glassy nickel-barium-lead (74 at.% Ni, 21 at.% Ba and 5 at.% Pb) by ML-r²SCAN (remark: a learned potential made the glass) => formation energy E_f 0.04 eV atom⁻¹
interface between In (101) and orthorhombic perovskite-structured NaTaO3 (120) by ML-r2SCAN+rVV10 with HSE06 band edges => φBn -0.13 eV
(105) Be4 Cr2 Ti1 surface [#139] by ML-r²SCAN => surface energy 2.66 J m⁻²
TiC (100)/monolayer SnSe2 junction by ML-r2SCAN+rVV10 with HSE06 band edges (remark: this method failed a lab check) => φBn 0.08 eV
Ga0.625In0.375As/AlAs on a (001) GaAs0.9375P0.0625 substrate by ML-HSE06 with spin–orbit coupling (remark: this method failed a lab check) => valence band offset of In0.375Ga0.625As with respect to AlAs 0.73 eV
amorphous Mg75Al14Si11 oxide by ML-r²SCAN (remark: a learned potential made the glass) => estimated gap with tail states 3.63 eV
Al2 B2 In1 O11 Sc1 Si1 [#15] by ML-r²SCAN => CBM effective mass 0.88 mₑ
O14 P5 Pr1 [#1] by ML-r2SCAN, quasi-harmonic to first order => αV/3 at room temperature (r2SCAN) 7.3 ×10⁻⁶ K⁻¹
Pnma TlAgTe(001) on I-42d CuGaS2(101) by ML-r2SCAN+rVV10 (remark: this method failed a lab check) => work of separation W_sep 0.62 J m⁻²
Si28Zn7.1Ge6.7O21.5N36.7 glass by ML-r2SCAN+rVV10 (remark: a learned potential made the glass) => mass density 3.47 g cm⁻³
Cr1 Mn1 Nb1 O6 [#102] by ML-DD-r2SCANH with spin-orbit coupling => estimated energy band gap 2.29 eV
Mg2MnSnO6 [R3], Sn and Mg on each other's sites, charge: 0 by ML-r²SCAN => formation energy of a close antisite pair 0.88 eV
Li [#194], Li diffusing interstitially, path: the easiest by ML-r2SCAN on a learned potential's paths => activation energy for migration 0.01 eV
Ti2C (111) [Fd-3m]/In4Sn3O12 (001) [P-1] interface by ML-r2SCAN+rVV10 with HSE06 band edges (remark: this method failed a lab check) => φBn -0.69 eV
Co1 Mn1 O4 [#109], O vacancy hopping, path: the easiest by ML-r2SCAN on a learned potential's paths => activation energy for migration 1.48 eV
Al1 B2 Pt1 [#51] by ML-r²SCAN => estimated energy band gap 0.00 eV
Bi15 Dy16 Ga1 O48 [#146] by ML-HSE06 => E_form -2.38 eV atom⁻¹
(11-1) Mn8 Ni7 Rh8 Ru1 Zn8 surface [#1] by ML-RPBE => E_ads(N) from RPBE -0.53 eV
Cu6Zn2Al [P-3m1] by ML-r²SCAN => E_form -0.09 eV atom⁻¹
Fe5CoSi6 [Cmmm], (132) surface by ML-RPBE => E_ads of CO (RPBE) -1.58 eV
I41/a SrMoO4(001) on P212121 As2O5(100) by ML-r2SCAN+rVV10 with HSE06 band edges => valence band offset of SrMoO4 with respect to As2O5 0.52 eV
Co5 Sc4 Ta1 [#123], neutral point defect v_Ta, Ta-rich conditions by ML-r²SCAN => energy of formation 2.65 eV
Ca2 Mg1 O6 Te1 [#146] by ML-HSE06 => electronic contribution to the dielectric constant 3.28
lanthanum-lead-antimony-selenium glass (18 at.% La, 6 at.% Pb, 6 at.% Sb and 70 at.% Se) by ML-r2SCAN+rVV10 (remark: a learned potential made the glass) => Young's modulus (Y) 28.3 GPa